Estimates, from a fitted model

Does anyone have the ML-estimated formation enthalpy of Al$_{3}$Co handy?
It's -0.43 eV/atom.